Predictions of a model fitted to DFT for possibly hypothetical materials (not simulated directly):

With ML-r2SCAN meta-GGA, we obtain for Ag2 O4 Te1 in #91 (remark: without LO-TO splitting) a highest optical phonon frequency at Γ of 693 cm^-1.